Rough figures, taken from calculations and perturbed at random

m-ZrO2, strontium substitutional on zirconium neighboring an yttrium substitutional on zirconium by approximate HSE -> binding energy (positive if they attract) (Sr_Zr(-2) + Y_Zr(-1) → Sr_Zr–Y_Zr(-3)) -0.42 eV
wurtzite GaN (P63mc), As on N's site next to Ca on Ga's site by approximate HSE (remark: As_N–Ca_Ga can rearrange into a lower defect) -> binding energy (positive if they attract) (As_N(0) + Ca_Ga(-1) → As_N–Ca_Ga(-1)) -0.29 eV
wurtzite AlN (P63mc), Ga on Al's site next to Zn on Al's site by approximate HSE -> binding energy (positive if they attract) (Ga_Al(0) + Zn_Al(-1) → Ga_Al–Zn_Al(-1)) -0.35 eV
quartz-type GeO2, hafnium substitutional on germanium neighboring a phosphorus substitutional on germanium by approximate HSE -> binding energy (positive if they attract) (between neutral defects) 0.48 eV